Machine-learning estimates, not calculations

Crystal, Method, Remark, Result
Fm-3m Ca(110) on Fm-3m Pt(111), ML-predicted r2SCAN+rVV10, -, work of interfacial separation 3.61 J/m²
Pm-3m VIr3(111) on Fm-3m Ir(100), ML-predicted r2SCAN+rVV10, -, work of interfacial separation 5.74 J/m²
cubic CsBr(110) covered by rhombohedral GeTe(11-20), ML-predicted r2SCAN+rVV10, -, work of interfacial separation 0.3 J/m²
fcc Al(110) covered by hexagonal Zn(0001), ML-predicted r2SCAN+rVV10, -, work of interfacial separation 1.34 J/m²
cubic RbCl(100) covered by A15 Cr3Si(110), ML-predicted r2SCAN+rVV10, this method failed a lab check: work of separation, work of interfacial separation 0.58 J/m²
hexagonal Ta2AlC(0001) covered by orthorhombic CoGe2(201), ML-predicted r2SCAN+rVV10, -, work of interfacial separation 4.55 J/m²
tetragonal NdOBr(001) covered by δ-NbN(100), ML-predicted r2SCAN+rVV10, this method failed a lab check: work of separation, work of interfacial separation 0.45 J/m²
rhombohedral Sr2NI(0001) covered by rhombohedral Bi(0001), ML-predicted r2SCAN+rVV10, this method failed a lab check: work of separation, work of interfacial separation 0.2 J/m²
cubic HfRu(100) covered by L12 NbRh3(100), ML-predicted r2SCAN+rVV10, -, work of interfacial separation 5.47 J/m²
D022 NbGa3(001) covered by tetragonal MoSi2(001), ML-predicted r2SCAN+rVV10, -, work of interfacial separation 3.07 J/m²
cubic HfW2(100) covered by C15 HfMo2(100), ML-predicted r2SCAN+rVV10, -, work of interfacial separation 7.32 J/m²
Fm-3m Rh(100) on R3m KBrO3(11-20), ML-predicted r2SCAN+rVV10, this method failed a lab check: work of separation, work of interfacial separation 1.32 J/m²
cubic PtSn2(110) covered by tetragonal V3B2(201), ML-predicted r2SCAN+rVV10, -, work of interfacial separation 2.65 J/m²
Sc(0001) on a TiAl-terminated Ti3AlC(111) (antiperovskite type) substrate, ML-predicted r2SCAN+rVV10, "this method has passed no lab check, and failed one on pairs that react", work of separation (WoS) 3.31 J/m²
Pt3Sn(111) on a B-terminated NbB2(0001) (aluminium diboride type) substrate, ML-predicted r2SCAN+rVV10, "this method has passed no lab check, and failed one on pairs that react", work of separation (WoS) 2.98 J/m²
I41/amd Mo2N(001) on Im-3m K(110), ML-predicted r2SCAN+rVV10, -, work of interfacial separation 0.84 J/m²
orthorhombic La3TaO7(001) covered by cubic LaN(100), ML-predicted r2SCAN+rVV10, -, work of interfacial separation 1.96 J/m²
tetragonal SnO(001) covered by cubic Mg2Ge(111), ML-predicted r2SCAN+rVV10, -, work of interfacial separation 0.49 J/m²
cubic GeTe(111) covered by pyrochlore Bi2Ir2O7(111), ML-predicted r2SCAN+rVV10, this method failed a lab check: work of separation, work of interfacial separation 1.34 J/m²
Cmcm V2B3(010) on P-3m1 MgAl2C2(0001), ML-predicted r2SCAN+rVV10, this method failed a lab check: work of separation, work of interfacial separation 3.12 J/m²
Pnnm Pd2B(010) on I4/mcm W5Si3(100), ML-predicted r2SCAN+rVV10, -, work of interfacial separation 3.43 J/m²
trigonal Pd3P2S8(0001) covered by rhombohedral TlBiS2(0001), ML-predicted r2SCAN+rVV10, -, work of interfacial separation 0.27 J/m²
hexagonal MgB2(10-11) covered by hexagonal AuSn(10-10), ML-predicted r2SCAN+rVV10, -, work of interfacial separation 1.45 J/m²
hexagonal KSnAs(10-10) covered by orthorhombic Sr2In2O5(100), ML-predicted r2SCAN+rVV10, -, work of interfacial separation 1.16 J/m²
cubic Si(111) covered by cubic AlAs(111)A, ML-predicted r2SCAN+rVV10, -, work of interfacial separation 1.85 J/m²
Fm-3m NdSe(100) on P63/mmc Pt2Si3(10-10), ML-predicted r2SCAN+rVV10, -, work of interfacial separation 1.72 J/m²
C15 ScNi2(110) covered by orthorhombic Co2Si(100), ML-predicted r2SCAN+rVV10, -, work of interfacial separation 4.76 J/m²
Fd-3m Ca2Ta2O7(100) on I-42m Cu2ZnGeS4(001), ML-predicted r2SCAN+rVV10, -, work of interfacial separation 0.81 J/m²
CoAl(110) on a Mo2N(001) (anti-anatase type) substrate, ML-predicted r2SCAN+rVV10, "this method has passed no lab check, and failed one on pairs that react", work of separation (WoS) 3.49 J/m²
P63/mmc Ti3Al(0001) on Fd-3m Mg2GeO4(111), ML-predicted r2SCAN+rVV10, this method failed a lab check: work of separation, work of interfacial separation 3.82 J/m²
cubic TaN(100) covered by cubic CoAl(100), ML-predicted r2SCAN+rVV10, -, work of interfacial separation 4.25 J/m²
hexagonal NbSe2(0001) covered by D03 LaMg3(110), ML-predicted r2SCAN+rVV10, -, work of interfacial separation 1.87 J/m²